Compound	Symmetry	Case	Theory	Remark	Result
amorphous Si76B15Mo9 oxynitride with 22% N	-	-	ML-r2SCAN with HSE06's shift	a learned potential made the glass; this method failed a lab check	estimated Tauc gap 4.26 eV
rhombohedral ordered ZnSe0.5S0.5	R3m, No. 160	Ga atom occupying a Zn lattice site	ML-r2SCAN with HSE06 band edges	further charges may be stable	transition level above valence band (+1/0) 2.59 eV
monoclinic Pb2CdUO6	P2_1/c, No. 14	-	ML-r2SCAN+rVV10	-	shear modulus 34.5 GPa
triclinic NiNb3(PO4)6	P1, No. 1	-	ML-r2SCAN+U	-	bulk modulus 56 GPa
HfV2N	Cmmm	-	ML-r2SCAN	-	resistivity at 300 K 18.8 μΩ cm
amorphous yttrium silicon hafnium oxide (Y0.45Si0.34Hf0.21O1.775)	-	-	ML-r2SCAN with HSE06's shift	a learned potential made the glass; this method failed a lab check	estimated Tauc gap 5.95 eV
monoclinic MgCo2(NbO4)2	P2_1/c, No. 14	-	ML-r2SCAN+U and HSE06	-	electronic permittivity 4.18
trigonal NbVCTe2(0001) slab	P3m1, No. 156	-	ML-r2SCAN	-	adsorption energy of H2O by r2SCAN -0.08 eV
monoclinic Mg3OSe2(010) slab	Cc, No. 9	-	ML-r2SCAN	-	surface energy 0.68 J/m²
rhombohedral ZrNb2MnFe4	R3, No. 146	-	ML-r2SCAN	-	bulk modulus 145 GPa
HoRuAsO	P4/nmm	(114) surface	ML-RPBE	-	adsorption energy of H by RPBE -0.54 eV
monoclinic Tl2Se2O7	C2/c, No. 15	-	ML-r2SCAN	-	mean electron mass 1.07 electron masses
P213 ZrOS(110) on Fm-3m MgO(100)	-	-	ML-r2SCAN+rVV10	this method failed a lab check	work of separation 0.69 J/m²
monoclinic RbInCr2O8	C2/m, No. 12	-	ML-r2SCAN	-	electronic permittivity by r2SCAN 3.14
monoclinic FeCo3	C2/m, No. 12	-	ML-PBEsol	-	resistivity at 300 K 2.86 μΩ cm
Sr4BiFeO8	Cmmm	(130) surface	ML-r2SCAN	-	ionization potential 3.78 eV
monoclinic Ti45Al8N22(102) slab	P2_1, No. 4	-	ML-r2SCAN	-	surface energy 2.25 J/m²
bilayer Pd2TlSe3	-	-	ML-r2SCAN+rVV10	this method failed a lab check	work of separation 0.526 J/m²
monoclinic CuCa9O10(30-1) slab	C2/m, No. 12	-	ML-r2SCAN	-	surface energy 0.77 J/m²
trigonal CaI2(0001)/cubic SrTiO3(100)	-	-	ML-r2SCAN+rVV10 with HSE06 band edges	-	valence offset (film less substrate) -0.04 eV
amorphous silicon phosphorus oxide (Si0.51P0.49O2.245)	-	-	ML-r2SCAN+rVV10	a learned potential made the glass	density 2.40 g/cm³
film of hexagonal TaB2(10-11) on orthorhombic MoO3(100)	-	-	ML-r2SCAN+rVV10 with HSE06 band edges	this method failed a lab check	electron barrier 0.25 eV
monoclinic LiCa2IBr2ClF	P2_1/m, No. 11	-	ML-HSE06	-	estimated band gap 5.33 eV
AgCd26Se26I	R3m	(10-14) surface	ML-r2SCAN	-	surface energy 0.43 J/m²